Learned estimates of DFT results for known or invented materials.

crystal; space group; method; refractive index at long wavelengths
BaSr2ZnIn2O8; Cm, #8; ML-r2SCAN+U shifted to the HSE06 gap; 2.06
YBiIn6(AlO3)8; P2, #3; ML-r2SCAN+U shifted to the HSE06 gap; 1.96
Ba3CrPu2O9; P-3m1, #164; ML-r2SCAN shifted to the HSE06 gap; 2.37
K2ScF5; Pnma; ML-r2SCAN shifted to the HSE06 gap; 1.442
Sr2LaCdAg2F11; I4/mmm; ML-r2SCAN shifted to the HSE06 gap; 1.561
SrZrN2; R-3m; ML-r2SCAN shifted to the HSE06 gap; 2.87
K2MgBr4; Pbam; ML-r2SCAN+rVV10 shifted to the HSE06 gap; 1.72
Ca2AuN; R3m; ML-r2SCAN shifted to the HSE06 gap; 3.27
C2H5F11O2; Pmm2, #25; ML-r2SCAN+rVV10 shifted to the HSE06 gap; 1.371
Rb3LuSb2S6; P-3m1; ML-r2SCAN shifted to the HSE06 gap; 2.37
Ba3P6O6N8; P-3, #147; ML-r2SCAN+U shifted to the HSE06 gap; 1.87
Cs2NaRhBr6; P-3m1, #164; ML-r2SCAN+rVV10 shifted to the HSE06 gap; 1.90
ScIn2FeCo2F18; P63/mmc, #194; ML-r2SCAN+rVV10 shifted to the HSE06 gap; 1.507
Sr2PbS2O8; R3m, #160; ML-r2SCAN shifted to the HSE06 gap with spin–orbit coupling; 1.84
FeAg6Ge3Pd2S12; P212121, #19; ML-r2SCAN shifted to the HSE06 gap; 2.74
BaMgBiH; P3m1; ML-r2SCAN+rVV10 shifted to the HSE06 gap; 2.95
ordered Zn0.5Mg0.5Se; Pna21, #33; ML-r2SCAN shifted to the HSE06 gap; 2.25
Cs4CaIn3Cl9; Im-3, #204; ML-r2SCAN+rVV10 shifted to the HSE06 gap; 1.81
Rb6Na2In2PoI18; I4/m, #87; ML-r2SCAN+rVV10 shifted to the HSE06 gap; 2.10
Cs2Sc2PaS6; C2/m, #12; ML-r2SCAN+rVV10 shifted to the HSE06 gap; 2.22
BaHoNiRuO6; I-4, #82; ML-r2SCAN+U shifted to the HSE06 gap; 2.43
ScSnF7; P21, #4; ML-r2SCAN shifted to the HSE06 gap with spin–orbit coupling; 1.501
KH17C10N12O6; P-1; ML-r2SCAN+rVV10 shifted to the HSE06 gap; 1.72
Mn3Fe3I4Br8; P63mc; ML-r2SCAN+U+rVV10 shifted to the HSE06 gap; 2.02